Output of a DFT surrogate for materials that may not exist:

formula & symmetry & functional & conduction-band effective mass [m0] \\
\hline
AgICl₂ & C2/m, monoclinic & ML-r2SCAN+rVV10 & 0.57 \\
C12H16Cd5Cl2N28O2 & P-1 & ML-r2SCAN+rVV10 & 2.8 \\
strontium carbodiimide (SrCN₂) & R3̄m, rhombohedral & ML-HSE06 with spin-orbit coupling where it matters, over all directions & 0.56 \\
Na5LiSi2O7 & P21/c & ML-r2SCAN & 0.50 \\
La5Si3N9 & Cmce & ML-r2SCAN & 1.74 \\
Ba₃Y₇ScV₁₀O₄₀ & C222₁, orthorhombic & ML-r2SCAN & 3.8 \\
Ba₇Li₃Zn₅Fe₃N₁₁ & C2/c, monoclinic & ML-r2SCAN & 2.8 \\
KTlPd₂Cl₆ & R3̄, rhombohedral & ML-r2SCAN+rVV10 & 2.51 \\